Estimated by a model fitted to DFT

Q: What does ML-predicted HSE06 give for a nearest-neighbor pair of substitutional In on the Ce sublattice and Be at a Ce site in ceria (CeO2) (space group Fm-3m)?
A: The fixed-charge binding energy (q = +2) is 0.94 eV.

Task: estimate the ML-estimated r2SCAN result for S_O–V_O pair carrying total charge -2 in ZrO2 (tetragonal).
Answer: migration enthalpy 3.11 eV